Machine-learning estimates, not calculations

Task: estimate the ML-r²SCAN+rVV10 result for P-31m Ta2N(0001) on I4/mmm TiAl3(001).
Answer: interface separation energy 4.85 J/m2

Task: estimate the ML-r²SCAN+rVV10 result for Fm-3m Co2MnGe(111) on Pbcn W2C(010).
Answer: interface separation energy 5.21 J/m2

Q: What does ML-r²SCAN+rVV10 give for Cu3Sn(001) (Pmmn) on top of Be(10-11) (P63/mmc)?
A: The interface separation energy is 2.24 J/m2.

Task: estimate the ML-r²SCAN+rVV10 result for GdNbO4(010) (C2/c) on top of MgTi2O5(001) (Cmcm).
Answer: interface separation energy 1.11 J/m2